Surrogate-model predictions (not calculations)

We ran ML-r2SCAN+rVV10 on CuZn(110) on Si-ended W5Si3(110) (W5Si3 structure) (remark: this method failed a lab check) and found that its work of interfacial separation per unit area is 2.6 J m-2. When a (111) slab of Nb4Ni2N (niobium nickel nitride) [Fd-3m] is calculated with ML-r²SCAN, the fluorine adsorption energy calculated with the r²SCAN functional is -2.5 eV. When LiCaAs (lithium calcium arsenide) [Pnma] is calculated with ML-r²SCAN, the high-frequency dielectric constant ε∞ (r2SCAN) is 7.7. We ran ML-HSE06+SOC on In0.375Al0.375Ga0.25As0.6875P0.3125/In0.625Al0.375As on GaAs(110) (remark: this method failed a lab check) and found that its conduction band lineup (In0.625Al0.375As measured from In0.375Al0.375Ga0.25As0.6875P0.3125) is -0.3 eV. We ran ML-r²SCAN on largely disordered PbCo/a-ZrO2, interfacial oxygen 2 nm⁻² (remark: a learned potential made the glass; this method failed a lab check) and found that its metal gate effective work function is 4.4 eV. When a (110) slab of Ti6Mn5Si (titanium manganese silicide) [Immm] is calculated with ML-GGA-PBEsol, the surface energy is 2.6 J m-2. When ZnScAlS4 (zinc scandium aluminum sulfide) [Imma] is calculated with ML-r2SCAN+rVV10, the estimated E_gap is 1.3 eV. We ran ML-r²SCAN on V3Pd/6H-SiC (000-1) and found that its interface energy per unit area is 1.4 J m-2.